formula & space group & case & method & remark & result \\
\hline
ScSi₃N₅ & Pbca & silicon vacancy diffusion, ion charge: 2, path: the easiest & ML-r²SCAN on a learned potential's paths & - & migration barrier 2.18 eV \\
Sr₂₇O₂₆Se & Fm3̄m & - & ML-r²SCAN & - & shear modulus 56 GPa \\
LaCd(100) on Ag₂BaSnS₄(010) & - & - & ML-r²SCAN+rVV10 with HSE06 band edges & this method failed a lab check & electron barrier 0.46 eV \\
Y2C on Si(110), with segregated Pt & - & - & ML-r²SCAN with HSE06 band edges & this method failed a lab check & electron barrier 0.48 eV \\
NbTi2Ge2 & R3m & (01-12) surface & ML-r²SCAN & - & adsorption energy of S by r2SCAN -3.37 eV \\
1L PtSe₂ on a Nb₂CS₂ electrode & - & - & ML-r²SCAN+rVV10 with HSE06 band edges & this method failed a lab check & electron barrier 1.39 eV \\
amorphous Fe58Si42 oxynitride with 59% N & - & - & ML-r²SCAN+rVV10 & a learned potential made the glass & formation energy -1.34 eV/atom \\
C₁₈H₆F₁₀ & P1̄ & - & ML-r²SCAN & - & hole mass 6.2 m_e \\